Estimates, from a fitted model

Columns: ML-estimated band gap [electron volts]; ML-estimated formation enthalpy [eV/at.]; ML-estimated elastic modulus E [GPa]
Rb₆MgSb₂O₉ | 3.9 -2.0 54
Pb₀.₄₇Zn₀.₅₃O₂ | 2.4 -1.0 122
Ag₃Se₄Ta (P-43m, No. 215) | 2.3 -0.45 25.3
GeAs₂O₁₆C₆Bi₂ | 3.6 -1.3 40.4
KRb₀.₂₅Ti₀.₇₅S₂ | 1.7 -1.5 38.7
Rb₃Ta₂AsSe₁₁ | 1.5 -0.80 24.4
Cs₂VCuS₄ | 1.8 -1.1 25.4
Cs₂Mg₃S₃.₈Se₀.₂ | 4.2 -1.7 40.4
Bi1.98Al0.02Se3 | 0.39 -0.30 47.5
Na0.05Li0.95B3O5 | 7.6 -2.7 105
AgS4SbTl2 | 1.7 -0.27 29.0
Yb₀.₈Sc₀.₂Te | 1.1 -1.7 69
Na₃MoBrO₄ | 4.5 -2.1 42.6
Ag₂W₀.₉₄Mo₀.₀₆O₄ | 3.2 -1.3 29.0
EuSn₂Ge₄Ir₄ | 0.31 -0.51 161
Lu₀.₉Er₀.₁VO₄ | 3.7 -3.1 147
Cu₂.₀₅Mn₀.₉₄₀₈Zn₀.₀₃₉₂Sn₀.₉₉Se₄ | 1.2 -0.46 54
ZnGeP₀.₈As₁.₂ | 1.6 -0.25 111
KMnAs3C3 | 1.7 0.33 22.5
Ga₀.₀₁In₀.₉₉Sb | 0.20 -0.15 55
Cd0.99Hg0.01S | 2.4 -0.77 47.8
Li0.35Na0.15SiPb1.75S4 | 2.2 -0.75 41.5
Ho₂SiO₂ | 0.9 -2.9 155
Na₂Pt(BrO₃)₆ | 2.8 -0.29 36.4